# Estimates from a network trained on simulations for real and hypothetical materials (not calculations)

At the ML-r2SCAN+rVV10 with HSE06 band edges level, the ScNiSb (110) (F4̄3m)/Sr₂NBr (101̄4) (R3̄m) interface shows a band offset VBM(ScNiSb) − VBM(Sr₂NBr) of 1.76 eV.

According to ML-r2SCAN+rVV10 with HSE06 band edges, Fm-3m PbSe(100) on P63/mmc MoSe2(0001) has a band offset VBM(PbSe) − VBM(MoSe₂) of 0.74 eV.